ML estimates for real and hypothetical materials

When a-HfSiAlOx (Hf:Si:Al = 75:15:10) is calculated with ML-r²SCAN+rVV10 (remark: a learned potential made the glass), the formation energy is -3.56 eV atom⁻¹.

We ran ML-r²SCAN+rVV10 with HSE06 band edges on Pnnm FeAs2(101) on P-4m2 Ga2AsP(112) [zincblende (110)] and found that its band offset VBM(film) − VBM(substrate) is 0.00 eV.

When the (11-21) face of Co₄NiZn (P-6) is calculated with ML-DFT-r2SCAN, the surface formation energy is 2.09 J m⁻².

We ran ML-r²SCAN+rVV10 on Pmc21 ScAlN2(010) [wurtzite (10-10)] on C2/m Gd3BiO3(001) (remark: this method failed a lab check) and found that its interface separation energy is 1.61 J m⁻².

When SrSi in contact with ZnSe(001) is calculated with ML-DFT-r2SCAN, the interfacial energy σ is -1.59 J m⁻².

We ran an ML model of the study of adsorption in HSE06+D4 (starting from r²SCAN's structures) on the (0001) face of TcAu₂Tl₅ (P3) and found that its adsorption energy ΔE_H calculated with HSE06+D4 is 0.06 eV.

We ran ML-r²SCAN+rVV10 with HSE06 band edges on cubic NaF(100) grown on cubic InP(110), coincidence cell 3 and found that its band offset VBM(film) − VBM(substrate) is -4.49 eV.

We ran ML-DFT-HSE06 on Te₂AlPN₄ (Pmn2₁) and found that its optical dielectric constant is 6.11.